| Crystal | Space group | System | Functional | Remark | Result |
|---|---|---|---|---|---|
| Co2V2O7 | P21/c | - | ML-r²SCAN | - | estimated bandgap 1.16 eV |
| 1L GaTe on an In(001) electrode | - | - | ML-r2SCAN+rVV10 | - | ideal work of separation (unrelaxed) 0.31 J/m^2 |
| calcium lutetium tin sulfide Ca₄Lu₂SnS₈ | No. 1 | - | ML-r²SCAN | - | electron effective mass 0.64 m_e |
| NaCs₃SiC₂O₈ | No. 143 | - | ML-HSE | - | estimated bandgap 5.87 eV |
| crystalline Hf3TiC4 on amorphous ZrO2 with 4.5 O/nm² between them | - | - | ML-r²SCAN | a learned potential made the glass | work of separation W_sep without relaxation 4.32 J/m^2 |
| 1L HfS₂ on a CuZn(110) electrode | - | - | ML-r2SCAN+rVV10 | - | ideal work of separation (unrelaxed) 0.50 J/m^2 |
| K₄SeSCO₃ | No. 156 | - | ML-r²SCAN | - | rigidity modulus 9.0 GPa |
| Fd-3m LuIr2(111) on C2/m CuNbO3(110) | - | - | ML-r2SCAN+rVV10 with HSE06 band edges | this method failed a lab check | electron injection barrier 0.43 eV |
| amorphous La₀.₈₉Ba₀.₀₆Ti₀.₀₅O₁.₄₉ | - | - | ML-r²SCAN | a learned potential made the glass | static k value 25.5 |
| trigonal SrMg₂Sb₂(0001)/rhombohedral MgTiO₃(10-14) heterointerface | - | - | ML-r2SCAN+rVV10 with HSE06 band edges | - | valence band offset Ev(film) − Ev(substrate) 4.38 eV |
| monolayer GaTe on TiN(110) | - | - | ML-r2SCAN+rVV10 | - | ideal work of separation (unrelaxed) 1.06 J/m^2 |
| cubic ZrN(100) with a hexagonal MoS₂(0001) overlayer | - | - | ML-r2SCAN+rVV10 | this method failed a lab check | work of separation 1.19 J/m^2 |
| Zn₂Ga₄SiSnAs₄P₄ | No. 72 | V_Zn defect | ML-HSE | further charges may be stable | acceptor ionization energy (-1/0) 0.18 eV |
| IrO₂/BeTe(001) contact | - | - | ML-r2SCAN with HSE06 band edges | this method failed a lab check | electron injection barrier 2.46 eV |
| silver lithium gold fluoride Ag₂LiAuF₆ | No. 14 | - | ML-r²SCAN | - | high-frequency dielectric constant 3.40 |
| CrSi₃IrPdRh (10-12) surface | No. 187 | - | ML-r²SCAN | - | E_vac − EF 4.70 eV |
| 1L PtSe₂ on a CuZn(110) electrode | - | - | ML-r2SCAN+rVV10 | - | ideal work of separation (unrelaxed) 0.92 J/m^2 |
| AgInBe₂NaAs₃ | No. 129 | - | ML-r²SCAN | - | rigidity modulus 27.0 GPa |
| gallium aluminum antimonide GaAl₃Sb₄ | No. 31 | Ga–Al antisite pair, charge: 0 | ML-r2SCAN+rVV10 | - | antisite pair formation energy (nearby sites) -0.02 eV |
| CsNi₂₇Sn₉Te₂₂Mo₃S₂ | No. 2 | - | ML-r2SCAN+rVV10 | - | E_f -0.25 eV atom⁻¹ |
| amorphous Hf45Ga33Y22 oxide | - | - | ML-r²SCAN | a learned potential made the glass | static k value 16.7 |
| AgB₂O₄ | No. 122 | - | ML-GW (G₀W₀@r2SCAN) | - | estimated bandgap 2.43 eV |
| antiperovskite Li₃OI | - | - | ML-r²SCAN | - | E_f -1.69 eV atom⁻¹ |
| intermetallic Ti₁₂ZnAu₃ | No. 123 | - | ML-r²SCAN | - | E_f -0.25 eV atom⁻¹ |